# Properties predicted by machine learning for real and hypothetical materials (not simulated directly)

formula, space group, case, method, remark, result
V-doped Pt at 600 K, -, -, ML-r²SCAN, -, grain boundary segregation free energy 0.00 eV
Xe(110) grown on SnO2(110), -, -, ML-r2SCAN+rVV10 with HSE06 band edges, -, valence band lineup (film measured from the substrate) 0.72 eV
Ca2Ga2O5, Ima2, "Ca migration by the vacancy mechanism, charge: 2, path: the easiest", ML-HSE06 on a learned potential's paths, -, diffusion energy barrier 1.68 eV
HgTiO3, R-3, "Ti and Hg on each other's sites, charge: 0", ML-r²SCAN, -, total energy change on exchanging the positions of two nearby atoms 1.46 eV
tetragonal Ta2MoIr (201), No. 131, -, ML-r²SCAN, -, surface energy 3.06 J/m^2
Ca4Te2SeS, P2/m, -, ML-r2SCAN+rVV10, without LO-TO splitting, ω_max(Γ) 251 1/cm
rhombohedral bismuth(III) telluride, No. 166, lead on the bismuth site, ML-DD-RSH-CAM, further charges may be stable, transition level ε(0/-) measured from the VBM 0.00 eV
"a-SiO2/(Sn,Pm)Ox/a-HfO2 (Sn:Pm = 50:50 in the interlayer)", -, -, ML-r²SCAN, a learned potential made the glass; this method failed a lab check; the HfO2 is largely crystalline, shift in threshold voltage -0.292 V
"Ba0.5Sr0.5TiO3/Na0.5Ag0.5TaO3 heterojunction, (001) orientation, at the in-plane lattice constant of K0.5Ag0.5NbO3", -, -, an ML model of a dielectric-dependent hybrid+SOC, this method failed a lab check, conduction band lineup (second layer measured from the first layer) 0.35 eV
"non-crystalline TiO2-HfO2-ZrO2-SiO2 (27 mol% HfO2, 12 mol% ZrO2 and 5 mol% SiO2, balance TiO2)", -, -, ML-r²SCAN, a learned potential made the glass, static dielectric constant 23.5
CaLi3Ga, I4mm, (001) surface, ML-PBEsol, -, surface energy 0.58 J/m^2
amorphous Ti36Nb24La24Ta16 oxide, -, -, ML-r²SCAN, a learned potential made the glass, static dielectric constant 25.0
KRbMg2AlGaSb4, C2/m, -, ML-r2SCAN+rVV10, -, shear modulus 14.2 GPa
Li2SiSnP2Se10, Immm, -, ML-r²SCAN, -, ε(0) 8.7
monoclinic La7Ti4S12, No. 12, -, ML-r²SCAN, -, formation energy per atom -2.12 eV atom⁻¹
cubic calcium sulphide, No. 225, cobalt on the calcium site, ML-HSE06, further charges may be stable, transition level ε(+/0) measured from the VBM 0.26 eV